Approximate values from a learned model for materials that may not exist:

With ML-DFT (r2SCAN), we obtain for Sr8Ga12CuPt16Au3 in R-3m a R at λ = 450 nm of 48.5 %.
Calculations on Ga3FeB3 in Cmcm with ML-DFT (r2SCAN) yield a R at λ = 450 nm of 55.6 %.
Calculations on GaZrCuCo in F-43m with ML-DFT (r2SCAN) yield a R at λ = 450 nm of 45.0 %.
Calculations on Ir5Ge in C2/m with ML-DFT (r2SCAN) yield a R at λ = 450 nm of 64.2 %.
Calculations on Ca6Fe7Ga16 in Fm-3m with ML-DFT (r2SCAN) yield a R at λ = 450 nm of 51.9 %.
Calculations on TbIrCuIn5 in Imm2 with ML-DFT (r2SCAN) yield a R at λ = 450 nm of 57.9 %.
With ML-DFT (r2SCAN), we obtain for RhPtAu2 in P4/mmm a R at λ = 450 nm of 61.1 %.
With ML-DFT (r2SCAN), we obtain for Sr2Cd3In6 in P-62m a R at λ = 450 nm of 66.8 %.
Calculations on Y2PdIr in P4/mmm with ML-DFT (r2SCAN) yield a R at λ = 450 nm of 35.2 %.
Calculations on YbH2 in P63/mmc with ML-DFT (r2SCAN) yield a R at λ = 450 nm of 24.8 %.
Calculations on La3MgSc2Ga8Ru6 in P4/nmm with ML-DFT (r2SCAN) yield a R at λ = 450 nm of 48.7 %.
With ML-DFT (r2SCAN), we obtain for Lu4Co4Tl3Ga in Pmm2 a R at λ = 450 nm of 52.2 %.
With ML-DFT (r2SCAN), we obtain for Y6AgBi2 in P-62m a R at λ = 450 nm of 39.0 %.
Calculations on Ti4GaC3 MAX phase with ML-DFT (r2SCAN) yield a R at λ = 450 nm of 48.4 %.
Calculations on TiIrZn in Cmcm with ML-DFT (r2SCAN) yield a R at λ = 450 nm of 48.0 %.
Calculations on Y6Al8Fe4Ni12Ge9Ir in P-4m2 with ML-DFT (r2SCAN) yield a R at λ = 450 nm of 44.8 %.